Rough figures, taken from calculations and perturbed at random

approximate r2SCAN predicts that the F interstitial [-1] in GeO2 (α-quartz) has a migration barrier (along [0 0 1]) of 0.46 eV.